Read every value below as a machine-learned estimate of what the stated method would give, not as a calculation or measurement. Some random noise has been added.

Modelling the Fe-H pair (Fe_Si–H_i) in zinc-blende Si0.5Ge0.5 (an ordered alloy) with ML-HSE, one finds that the pairing energy (positive if bound) for neutral pair from neutral constituents is 2.6 eV.
Note that the ML-r2SCAN+rVV10 work of adhesion (energy per area to part the interface into relaxed surfaces, leaving the impurity where the energy is lower) for Ru(0001) on CrB-type TaB(111) with an amount of Cr equivalent to 0.70 ML between them (remark: this method has passed no lab check, and failed one on pairs that react) is 5.90 J m-2.
For a vacancy of O next to Re on Zr's site in monoclinic ZrO2 (P21/c), the binding energy (positive if they attract) (between neutral defects) expected from ML-HSE is 2.1 eV.
ML-r²SCAN | Cu(001) on α-MoB-type MoB(112) with 3.9e14 atoms/cm² of B where the two meet (remark: not checked against measurements) | relaxed separation energy per unit area | 3.1 J m-2
In this work, the binding energy (positive if they attract) (between neutral defects) for the selenium–nitrogen complex (Se_Si–N_i) in zinc-blende GeSi (F-43m, an ordered alloy) at the ML-HSE level is 1.1 eV.
Our ML-HSE estimate of the binding energy E$_b$ (isolated defects minus complex) for neutral defects for the (Cl$_{\mathrm{i}}$–W$_{\mathrm{i}}$) defect complex in α-Ge is 0.37 eV.
The predicted pair binding energy for neutral pair from neutral constituents (positive = bound) for Cl_{P}–Nb_{i} in InP, using ML-HSE, is about 0.9 eV.
In ML-HSE, the association energy for neutral pair from neutral constituents (isolated defects minus complex) associated with a complex of a germanium-site vacancy and the gold interstitial (V_Ge–Au_i) in zinc-blende Si0.5Ge0.5 (alloy with ordered site occupancy) is 3.6 eV.
Density functional theory with ML-r²SCAN puts the separation energy per unit area (after relaxation, impurity kept on the side that minimizes the energy) for a film of Pd(001) on rock salt-type MgO(110) with H at a dose of 5.4e14 cm^-2 at the interface (remark: not checked against measurements) at about 1.61 J m-2.
In this work, the E$_{bind}$ (neutral defects, > 0 is attractive) for a Mo–Se defect pair ($\mathrm{Mo_{i}}$–$\mathrm{Se_{O}}$) in Si$_{2}$N$_{2}$O (Cmc2$_{1}$) at the ML-HSE level is about 0.36 eV.
Method: ML-r²SCAN; property: bulk-to-interface transfer energy (dopant energy at the best interface site minus that in the semiconductor); structure: interstitial Pd at the boundary between Ge(111) and a film of ScIr2 (remark: an idealized interface); value: about -2.9 eV.
Entry for Be substituting for Si at the interface that Si(100) forms with NbPtSi (remark: an idealized interface): ML-r²SCAN dopant segregation energy (positive if the dopant prefers the semiconductor interior to every interface site) = -2.0 eV.
